Machine-learning estimates, not calculations

Compound & Symmetry & Case & Functional & Remark & Result \\
\hline
monoclinic zirconia & - & Fe_Zr–Cl_O pair & ML-estimated hybrid DFT (HSE06) & shallow levels aren't counted & charge-state transition level (2−/−) referenced to the VBM 5.16 eV \\
α-quartz silica & P3_221, No. 154 & O_i–Mg_Si pair & estimated hybrid DFT (HSE06) & shallow levels aren't counted & charge-state transition level (2−/−) referenced to the VBM 4.4 eV \\
CuAu-I ordered In0.5Ga0.5As & P-4m2, No. 115 & V_As–Sb_In pair, atomically ordered alloy & estimated hybrid DFT (HSE06) & shallow levels aren't counted & charge-state transition level (+/3+) referenced to the VBM 0.3 eV \\
rhombohedral lanthanum aluminate & - & V_La–Mn_La pair & ML-hybrid DFT (HSE06) & shallow levels aren't counted & charge-state transition level (3−/2−) referenced to the VBM 1.62 eV \\
zinc-blende gallium arsenide & F-43m, No. 216 & Sc_Ga–Cl_As pair & ML-predicted hybrid DFT (HSE06) & shallow levels aren't counted & charge-state transition level (0/2+) referenced to the VBM 0.92 eV \\
4H-silicon carbide & - & Mg_Si–As_Si pair & estimated hybrid DFT (HSE06) & shallow levels aren't counted & charge-state transition level (0/+) referenced to the VBM 0.31 eV \\
periclase (magnesium oxide) & - & complex formed by an interstitial vanadium atom and a titanium-on-magnesium substitution & ML-predicted hybrid DFT (HSE06) & shallow levels aren't counted & charge-state transition level (4+/5+) referenced to the VBM 1.53 eV \\
hexagonal boron nitride & - & H_i–Ti_B pair & surrogate hybrid DFT (HSE06) & shallow levels aren't counted & charge-state transition level (+/2+) referenced to the VBM 1.42 eV \\
rutile TiO2 & P42/mnm & F on O's site next to interstitial O & surrogate hybrid DFT (HSE06) & shallow levels aren't counted & charge-state transition level (+/2+) referenced to the VBM 0.64 eV \\
monoclinic ordered Hf0.5Zr0.5O2 & Pc, No. 7 & Li_i–Se_O pair, atomically ordered alloy & ML-hybrid DFT (HSE06) & shallow levels aren't counted & charge-state transition level (3+/5+) referenced to the VBM 1.05 eV \\
cassiterite (tin dioxide) & - & F_i–La_Sn pair & ML-estimated hybrid DFT (HSE06) & shallow levels aren't counted & acceptor ionization energy (−/0) 1.06 eV \\
zinc-blende Si0.5Ge0.5 & - & Ni_i–As_Si pair, atomically ordered alloy & ML-predicted hybrid DFT (HSE06) & shallow levels aren't counted & charge-state transition level (0/+) referenced to the VBM 1.02 eV \\
baddeleyite-type hafnium oxide & - & Co_i–C_i pair & ML-estimated hybrid DFT (HSE06) & shallow levels aren't counted & charge-state transition level (5+/6+) referenced to the VBM 1.83 eV \\
wurtzite aluminum nitride & P6_3mc, No. 186 & C_i–Mg_Al pair & ML-hybrid DFT (HSE06) & shallow levels aren't counted & acceptor ionization energy (−/0) 2.96 eV \\
bixbyite indium oxide & Ia-3, No. 206 & Cr_i–Al_In pair & ML-estimated hybrid DFT (HSE06) & shallow levels aren't counted & charge-state transition level (+/2+) referenced to the VBM 2.21 eV \\
α-alumina & R-3c, No. 167 & K_i–F_O pair & ML-predicted hybrid DFT (HSE06) & shallow levels aren't counted & charge-state transition level (0/2+) referenced to the VBM 6.64 eV \\
beta-gallium oxide & - & Ni_i–H_i pair & ML-estimated hybrid DFT (HSE06) & shallow levels aren't counted & charge-state transition level (+/2+) referenced to the VBM 2.76 eV \\
diamond cubic silicon & - & Ag_Si–Ag_Si pair & estimated hybrid DFT (HSE06) & shallow levels aren't counted & acceptor ionization energy (−/0) 0.68 eV \\
cubic calcium fluoride (CaF2) & Fm-3m, No. 225 & Mn_i–H_i pair & ML-hybrid DFT (HSE06) & shallow levels aren't counted & charge-state transition level (0/+) referenced to the VBM 5.62 eV \\
orthorhombic disilicon dinitride oxide (Si2N2O) & Cmc2_1, No. 36 & Ni_i–V_Si pair & surrogate hybrid DFT (HSE06) & shallow levels aren't counted & charge-state transition level (4−/3−) referenced to the VBM 5.73 eV \\
quartz-type germanium dioxide & - & N_O–Cu_Ge pair & ML-estimated hybrid DFT (HSE06) & shallow levels aren't counted & charge-state transition level (2−/−) referenced to the VBM 4.12 eV \\
bixbyite scandium oxide & - & C_i–Li_Sc pair & surrogate hybrid DFT (HSE06) & shallow levels aren't counted & charge-state transition level (3−/2−) referenced to the VBM 4.9 eV \\
cubic yttrium oxide & Ia-3, No. 206 & O_i–In_Y pair & ML-hybrid DFT (HSE06) & shallow levels aren't counted & charge-state transition level (0/+) referenced to the VBM 0.9 eV \\
beta-Si3N4 & P63/m & Ti on Si's site next to Y on Si's site & surrogate hybrid DFT (HSE06) & shallow levels aren't counted & charge-state transition level (3−/2−) referenced to the VBM 5.74 eV \\